# Output of a DFT surrogate for possibly hypothetical materials

## Ni–Ga–Si metallic glass (35 at.% Ni, 29 at.% Ga and 36 at.% Si)
ML-r2SCAN+rVV10 results
remark: a learned potential made the glass
energy of formation: -0.18 eV per atom

## 1T-PtTe₂(0001) on top of tetragonal TiAl₃(001)
ML-r2SCAN+rVV10 results
remark: this method failed a lab check
work of separation: 1.61 J m⁻²

## rhombohedral ZnPtF₆(011̄2)/rhombohedral RhF₃(011̄2) heterojunction
ML-r2SCAN+rVV10 with HSE06 band edges results
VBM of ZnPtF₆ relative to RhF₃: -0.97 eV

## a-Ta₀.₇₄La₀.₂₆Ox
ML-r2SCAN+rVV10 results
remark: a learned potential made the glass
Young's modulus: 86 GPa

## Al₂HfO₅ in Cmcm
ML-r2SCAN0 results
ε(0): 12.2

## LaOCl(001)–Cu(001) interface
ML-r2SCAN+rVV10 with HSE06 band edges results
Ec − EF at the interface: 1.57 eV

## OsSe₂U₃ in C2/m
ML-r²SCAN results
shear modulus G: 37.9 GPa

## PbTi₆V in Amm2
ML-r²SCAN results
predicted Eg: 0.00 eV